amorphous Sr46Hf30Ni24 oxide
functional: ML-r2SCAN+rVV10
remark: a learned potential made the glass
energy of formation: -3.11 eV/atom

In₃Ga₂Fe₁₅Ge₁₀ (P6₃/m)
functional: ML-r²SCAN
predicted energy gap: 0.00 eV

NbVO5 (P4/n), (101) surface, from the bulk band edges
functional: ML-r²SCAN
ionization energy: 8.80 eV

SrHf(PO₄)₂ (P3̄m1)
functional: ML-r²SCAN
average electron effective mass: 0.88 m0

B20 PdAl (1 0 0)
functional: ML-r²SCAN
electron work function: 4.43 eV

SrGdCuSe₃ (Pnma)
functional: ML-r2SCAN+rVV10
remark: without LO-TO splitting
highest phonon wavenumber at q = 0 (without LO–TO splitting): 202 1/cm

BaCaSi4O4N4 (P1)
functional: ML-r²SCAN
average electron effective mass: 0.65 m0

Be₄Te₃S (P4̄3m), Be vacancy diffusion, ion charge: 2, path: the easiest
functional: ML-HSE06 on a learned potential's paths
barrier height for migration: 1.40 eV

LaPd₃Ge₂ (C2/m)
functional: ML-r²SCAN
heat of formation: -0.82 eV/atom

AlGaN₂(101̄0) with a Mg₂Au overlayer
functional: ML-r2SCAN with HSE06 band edges
remark: this method failed a lab check
n-type Schottky barrier: 2.11 eV

interface of Zn₀.₇₅Mg₀.₂₅O with Ga₀.₈₇₅Al₀.₁₂₅N, strained to AlN (101̄0)
functional: ML-HSE06+SOC
remark: this method failed a lab check
conduction band discontinuity ΔEc (positive if higher in Al₀.₁₂₅Ga₀.₈₇₅N): 0.24 eV

CdZn₄O₅ (P3̄1m)
functional: ML-r²SCAN
bulk modulus B0: 164 GPa